Output of a DFT surrogate (not simulated directly)

When Y3Zr (Pnma) is calculated with ML-DFT-r2SCAN, the electron-phonon resistivity at 300 K is 184 μΩ·cm. When C3ReW2 (P6_3/mmc) is calculated with ML-DFT-PBEsol, the estimated E_gap is 0.0 eV. We ran ML-r2SCAN+rVV10 on a two-layer ZnBr2 slab (remark: this method failed a lab check) and found that its work of adhesion (Wad) is 0.19 J/m2. When cubic Ge(110) on cubic BaSnO3(100), lattice match 2 is calculated with ML-r2SCAN+rVV10 with HSE06 band edges, the valence band offset Ev(Ge) − Ev(BaSnO3) is 2.8 eV. When BiCa2CrO6 (Cmc2_1) is calculated with ML-DFT-r2SCAN (remark: without LO-TO splitting), the highest phonon wavenumber at q = 0 (without LO–TO splitting) is 836 cm-1. We ran ML-r2SCAN+rVV10 on melt-quenched amorphous Si0.38In0.25As0.2Te0.17 (remark: a learned potential made the glass) and found that its mass density is 5.0 g/cc. We ran ML-DFT-r2SCAN on O8PuRaV2 (C2/m) and found that its mh is 10 m_0. When CdS4Sc2 (I-42m) is calculated with ML-DFT-r2SCAN, the estimated E_gap is 2.1 eV. We ran ML-DFT-r2SCAN on LiUO2 (P-4) and found that its conduction-band effective mass is 0.9 m_0. When the β-(AlxIn1−x)2O3 (x = 0.75)/β-Al1.25In0.5Ga0.25O3 heterojunction, (−201) orientation, at the in-plane lattice constant of β-Ga2O3 is calculated with an ML model of a dielectric-dependent hybrid + SOC (remark: this method failed a lab check), the valence band offset Ev(β-Al1.5In0.5O3) − Ev(β-Al1.25In0.5Ga0.25O3) is -0.2 eV. We ran ML-DFT-HSE06 on AcMnO6Si2 (0 1 0) (C2/c) (from the bulk band edges) and found that its ionization potential (IP) is 5.6 eV. When Ba2PtTe (P4/mmm) is calculated with ML-r2SCAN+rVV10, the estimated E_gap is 1.3 eV.